Estimated by a model fitted to DFT

ML-estimated r2SCAN+rVV10 run on Pnma CoB(001) on I41md NbP(101) finished: interface separation energy = 3.7 J/m2
ML-estimated r2SCAN+rVV10 run on film of cubic RbF(100) on monoclinic Al2O3(100) finished: interface separation energy = 0.7 J/m2
ML-estimated r2SCAN+rVV10 run on film of cubic ZrRh3(110) on tetragonal SnO2(110) (remark: this method failed a lab check: work of separation) finished: interface separation energy = 2.3 J/m2
ML-estimated r2SCAN+rVV10 run on film of cubic PtP2(110) on orthorhombic PbBi2S4(001) finished: interface separation energy = 1.3 J/m2
ML-estimated r2SCAN+rVV10 run on film of cubic ThN(100) on tetragonal TaP(001) finished: interface separation energy = 2.8 J/m2
ML-estimated r2SCAN+rVV10 run on film of tetragonal Cr5B3(001) on orthorhombic BaCO3(101) (remark: this method failed a lab check: work of separation) finished: interface separation energy = 1.1 J/m2
ML-estimated r2SCAN+rVV10 run on P21/c SrBiO3(10-1) on Pnma LaYO3(100) finished: interface separation energy = 2 J/m2
ML-estimated r2SCAN+rVV10 run on film of hexagonal MnAs(10-10) on orthorhombic Y3Ge4(001) finished: interface separation energy = 1.6 J/m2
ML-estimated r2SCAN+rVV10 run on film of tetragonal LaOCl(001) on tetragonal AgIn5Se8(001) finished: interface separation energy = 0.4 J/m2
ML-estimated r2SCAN+rVV10 run on film of orthorhombic Ag2SiO3(011) on rhombohedral Sr2NI(10-14) finished: interface separation energy = 1.4 J/m2
ML-estimated r2SCAN+rVV10 run on P63/mmc Ru(0001) on Pm-3m ScAl3(110) finished: interface separation energy = 3.8 J/m2
ML-estimated r2SCAN+rVV10 run on Fddd TiGe2(111) on P63/mmc Hf(10-11) finished: interface separation energy = 3.5 J/m2
ML-estimated r2SCAN+rVV10 run on film of orthorhombic Ag2SO4(001) on trigonal MgAl2C2(0001) finished: interface separation energy = 1.8 J/m2
ML-estimated r2SCAN+rVV10 run on film of rhombohedral LiPb(11-20) on zircon-type CaCrO4(101) (remark: this method failed a lab check: work of separation) finished: interface separation energy = 0.9 J/m2
ML-estimated r2SCAN+rVV10 run on Fm-3m CoSi2(110) on Pa-3 SrN2O6(110) (remark: this method failed a lab check: work of separation) finished: interface separation energy = 1.3 J/m2
ML-estimated r2SCAN+rVV10 run on film of rhombohedral LiPb(10-11) on orthorhombic antiperovskite Sr3SiO(100) (remark: this method failed a lab check: work of separation) finished: interface separation energy = 1 J/m2